{"compound": "Ca0.8Al0.2O1.1 deposited on 4H-SiC", "method": "ML-r2SCAN with hybrid band edges", "remark": "a learned potential made the glass; this method failed a lab check", "ΔE_c (barrier for electrons) [eV]": -0.15}
{"compound": "Al0.9Si0.1O1.33N0.15 deposited on 3C-SiC", "method": "ML-r2SCAN with hybrid band edges", "remark": "a learned potential made the glass; this method failed a lab check", "ΔE_c (barrier for electrons) [eV]": 2.42}